These calculated values have been blurred a little, so none is exact

- InGaZnO4 [P2/m], aluminum replacing a gallium atom paired with lithium substituting for zinc, an ordered alloy: approximate HSE06 position of the 0/-1 level above the VBM 0.23 eV